Estimates for ideal, clean interfaces

R-3m Bi(01-15) on C2/m Ni3Sn4(20-1) by ML-predicted r2SCAN+rVV10 => work of separation W_sep 1.2 J m⁻²
film of Pt2Ge3 (100) on Ta5B6 (010) by ML-predicted r2SCAN+rVV10 => work of separation W_sep 4 J m⁻²
film of ScRh3 (111) on hexagonal MoTe2 (0001) by ML-predicted r2SCAN+rVV10 (remark: this method failed a lab check: work of separation) => work of separation W_sep 1.6 J m⁻²
P4/mmm TiAl(001) on Pm-3m ScPd3(111) by ML-predicted r2SCAN+rVV10 => work of separation W_sep 4.1 J m⁻²
film of Zr (0001) on LaZn5 (0001) by ML-predicted r2SCAN+rVV10 => work of separation W_sep 3.8 J m⁻²
P42/mnm TaO2(100) on Pca21 ZrO2(100) by ML-predicted r2SCAN+rVV10 (remark: this method failed a lab check: work of separation) => work of separation W_sep 2 J m⁻²
film of MgAu (111) on P (010) by ML-predicted r2SCAN+rVV10 (remark: this method failed a lab check: work of separation) => work of separation W_sep 0.9 J m⁻²
Fd-3m LaRh2(100) on Fm-3m ZrC(100) by ML-predicted r2SCAN+rVV10 => work of separation W_sep 2.5 J m⁻²
film of FeB (001) on IrO2 (101) by ML-predicted r2SCAN+rVV10 => work of separation W_sep 3.3 J m⁻²
film of TlBiS2 (0001) on BaMoO4 (112) by ML-predicted r2SCAN+rVV10 => work of separation W_sep 0.3 J m⁻²
film of V3Ge (110) on LiBr (110) by ML-predicted r2SCAN+rVV10 (remark: this method failed a lab check: work of separation) => work of separation W_sep 0.9 J m⁻²
film of HfSi2 (010) on Ag (110) by ML-predicted r2SCAN+rVV10 => work of separation W_sep 2.1 J m⁻²
Mo2C (111)–Pb (111) interface by ML-predicted r2SCAN+rVV10 (remark: this method has passed no lab check, and failed one on pairs that react) => work of separation W_sep 2.1 J m⁻²
Pm-3m LaSn3(111) on P-6m2 WC(11-20) by ML-predicted r2SCAN+rVV10 => work of separation W_sep 2.8 J m⁻²
Pm-3m ZrRu(110) on Cmc21 Bi2SiO5(100) by ML-predicted r2SCAN+rVV10 (remark: this method failed a lab check: work of separation) => work of separation W_sep 3.6 J m⁻²
film of CrO2 (110) on cubic GaN (110) by ML-predicted r2SCAN+rVV10 (remark: this method failed a lab check: work of separation) => work of separation W_sep 1.4 J m⁻²
R-3m PtCoO2(01-12) on Pm-3m ThTe(110) by ML-predicted r2SCAN+rVV10 => work of separation W_sep 2.9 J m⁻²
film of hexagonal MoTe2 (0001) on B6P (0001) by ML-predicted r2SCAN+rVV10 => work of separation W_sep 0.8 J m⁻²
film of hexagonal MoS2 (0001) on cubic CsPbBr3 (110) by ML-predicted r2SCAN+rVV10 => work of separation W_sep 0.2 J m⁻²
Pm-3m TiTc(110) on P63/mmc BN(0001) by ML-predicted r2SCAN+rVV10 (remark: this method failed a lab check: work of separation) => work of separation W_sep 1.2 J m⁻²
film of InI (010) on BaSnF6 (01-12) by ML-predicted r2SCAN+rVV10 => work of separation W_sep 0.3 J m⁻²
film of Er (0001) on K2O (110) by ML-predicted r2SCAN+rVV10 (remark: this method failed a lab check: work of separation) => work of separation W_sep 1.4 J m⁻²
film of YB2 (11-20) on Ta2B (001) by ML-predicted r2SCAN+rVV10 => work of separation W_sep 3.6 J m⁻²
R-3m Ba3As2O8(01-12) on Pnma LaGaO3(001) by ML-predicted r2SCAN+rVV10 => work of separation W_sep 1.1 J m⁻²
P63/mmc Tm(0001) on P63/mmc SrIn2P2(0001) by ML-predicted r2SCAN+rVV10 (remark: this method failed a lab check: work of separation) => work of separation W_sep 2.5 J m⁻²
film of Pt (100) on tetragonal GeO2 (100) by ML-predicted r2SCAN+rVV10 (remark: this method failed a lab check: work of separation) => work of separation W_sep 0.8 J m⁻²
Tl(0001) on B-ended HfB2(0001) (aluminium diboride structure) by ML-predicted r2SCAN+rVV10 (remark: this method has passed no lab check, and failed one on pairs that react) => work of separation W_sep 1.9 J m⁻²
film of PtGe2 (101) on SnO2 (110) by ML-predicted r2SCAN+rVV10 (remark: this method failed a lab check: work of separation) => work of separation W_sep 1.4 J m⁻²
film of ScAl3 (110) on Pt2Si (112) by ML-predicted r2SCAN+rVV10 => work of separation W_sep 3.4 J m⁻²
Pm-3m YZn(100) on Pm-3m LaPb3(111) by ML-predicted r2SCAN+rVV10 => work of separation W_sep 2 J m⁻²
Cmcm ZrGe2(001) on I4/mmm Gd2BiO2(103) by ML-predicted r2SCAN+rVV10 => work of separation W_sep 1.4 J m⁻²
Pm-3m VTc(111) on R-3m Bi2Te3(0001) by ML-predicted r2SCAN+rVV10 (remark: this method failed a lab check: work of separation) => work of separation W_sep 2.4 J m⁻²